A fitted model's guesses for known or invented materials (not calculations):

EuSi2 on H-terminated diamond(110)
functional: ML-r2SCAN with HSE06 band edges
remark: this method failed a lab check
φ_Bn: 4.0 eV